compound	symmetry	case	functional	remark	result
RhSn2 on an AlSb(001) substrate	-	-	ML-r²SCAN	-	specific interface energy γi 0.58 J m⁻²
CeHfIn3	I-4m2	(114) slab	ML-r2SCAN+rVV10	-	surface energy 1.20 J m⁻²
Ba2Mg3Se10	P-1	-	ML-r2SCANh	without LO-TO splitting	highest Γ-point phonon frequency 313 cm⁻¹
C6H7NO2	P-1	-	ML-r2SCAN+rVV10	-	shear modulus G 6.6 GPa
C12H7FO3	P-1	-	ML-r²SCAN	-	shear modulus G 5.2 GPa
β-Al0.75Ga1.25O3/β-Al0.75In0.25GaO3 on β-Al0.5In0.25Ga1.25O3(−201)	-	-	an ML model of a dielectric-dependent hybrid + spin-orbit coupling	this method failed a lab check	ΔEv (first layer relative to the second layer) -0.13 eV
ordered Be3Mo1.5W0.5N2	C2/m	(11-2) slab	ML-r²SCAN	-	surface energy 1.91 J m⁻²
interface of GaP0.3125Sb0.6875 with GaAs0.8125Sb0.1875, (001) orientation, at the in-plane lattice constant of In0.0625Ga0.9375As	-	-	ML-HSE06 + spin-orbit coupling	this method failed a lab check	ΔEv (first layer relative to the second layer) 0.45 eV
Cd3BeSe4	P-43m	In on the Cd site	ML-HSE	further charges may be stable	trap level Et − Ev (+1/0) 2.09 eV
Re3B on a Si(110) substrate, with interfacial Te	-	-	ML-r2SCAN with HSE06 band edges	this method failed a lab check	n-type Schottky barrier 0.26 eV
SrTa2TiAs2O13	P2221	-	ML-r2SCAN+rVV10, without spin-orbit coupling, over all directions	-	average electron effective mass 1.68 m_e
Ag2Zn7S8	P-4m2	-	ML-r2SCAN+rVV10	-	estimated bandgap 1.56 eV
Li2Cu2HfS4	C2/m	-	ML-r2SCAN+rVV10	-	estimated bandgap 0.26 eV
ZnF2(101) covered by Fe(111)	-	-	ML-r2SCAN+rVV10 with HSE06 band edges	this method failed a lab check	n-type Schottky barrier 1.41 eV
TiFe4Si3	P4/mmm	-	ML-r²SCAN	-	effective mass of a hole (m*h) 0.54 m_e
Ti3Ag6Hg2Pd24	P4/mmm	(102) slab	ML-GGA-PBEsol	-	WF 4.83 eV